# Predictions of a model fitted to DFT for materials that may not exist

[ML-r2SCAN+rVV10] BaAg₂SiSeO₃ (space group P1̄) (remark: without LO-TO splitting): highest Γ-point phonon frequency = 938 1/cm
[ML-r2SCAN] Cr₂Te₉Sb (space group P4/mmm): plasma frequency ωp = 3.15 eV
[ML-r2SCAN] EuPt₄Al₆ (space group P6̄m2), (202̄1) surface: surface formation energy = 1.46 J m⁻²
[ML-r2SCAN] C₁₄H₁₁NO₂ (space group P1̄): r2SCAN high-frequency relative permittivity = 3.15
[ML-r2SCAN] CaMo₅ (space group Pnnm), (201) surface: surface formation energy = 1.87 J m⁻²
[ML-r2SCAN+rVV10] bilayer Zr5P2Te4 (remark: this method failed a lab check): ideal work of separation = 0.381 J m⁻²
[ML-r2SCAN] Hg₅Pb (space group Cmmm), (130) surface: vacuum work function = 4.08 eV
[ML-r2SCAN+rVV10 with HSE06 band edges] monoclinic Bi₂O₃ (101̄) grown on trigonal AgScSe₂ (101̄2): valence band discontinuity ΔEv (positive if higher in Bi₂O₃) = -1.62 eV
[ML-r2SCAN] Y₃Mg₃RhAu₂ (space group I4/m), (110) surface: surface formation energy = 1.09 J m⁻²
[ML-r2SCAN] germanium(IV) sulfate (space group C2/c), 300 K: phonon thermal conductivity of the isotopically pure crystal = 2.61 W/m-K
[ML-DD-RSH-CAM with spin-orbit coupling] MgZn₆O₇ (space group C2): estimated E_gap = 4.34 eV
[ML-r2SCAN+rVV10] Ca₈AuBi₅ (space group I4̄): electron effective mass m* = 2.02 mₑ
[ML-r2SCAN] Sc2CrMo2Pd6Rh15 (space group P63/m): estimated E_gap = 0.00 eV
[ML-HSE06] ZnGe₃Se₇ (space group R3̄): estimated E_gap = 1.79 eV
[ML-r2SCAN+rVV10] NaSc₆Bi₃ (space group P4mm), (110) surface: surface formation energy = 0.89 J m⁻²
[ML-r2SCAN] crystalline Pt₃TaN₄–ZrO₂ interface (remark: a learned potential made the glass): unrelaxed work of separation = 2.00 J m⁻²
[ML-HSE06] PbHf15O32 (space group P1): estimated E_gap = 4.10 eV
[ML-r2SCAN] Ti₅Ge₃ on InAlAs₂ (001): interfacial energy σ = 0.42 J m⁻²
[ML-r2SCAN] CeCr₂Si₂ (space group I4/mmm), (001) surface: vacuum work function = 2.56 eV
[ML-r2SCAN and r2SCAN+rVV10] SrSn₂O₃ (space group Pcca): high-frequency dielectric constant = 4.51
[ML-r2SCAN] Zr₂₃.₃Si₇.₇Hf₂.₃O₆₆.₇ glass (remark: a learned potential made the glass): dielectric constant κ (static) = 17.6
[ML-HSE06] C₄H₁₀N₂ (space group P2₁/c): estimated E_gap = 6.10 eV
[ML-RPBE] Ag₃SiSe₄ (space group Pmn2₁), (010) surface: hydrogen adsorption energy calculated with the RPBE functional = -0.12 eV
[ML-r2SCAN+rVV10] monolayer WSe₂ supported on TiN (110): unrelaxed work of separation W_sep = 1.03 J m⁻²